# Surrogate-model predictions for real and hypothetical materials (not first-principles results)

formula  space group  case  method  remark  charge-state transition level (0/-1) referenced to the VBM [eV]
BaMo4O8(PO4)2  I-42m  N on O's site  ML-HSE06  further charges may be stable  1.88
Sr₂GaTaO₆  I4/m  substitutional N on the O site (N_O)  ML-HSE06  further charges may be stable  1.73
Na₂ZrSi₂O₇  P1̄  O vacancy (V_O)  ML-DD-RSH-CAM  further charges may be stable  7.74
Sr₂GeO₄  P2₁/c  O interstitial (Oᵢ)  ML-DD-RSH-CAM  further charges may be stable  4.23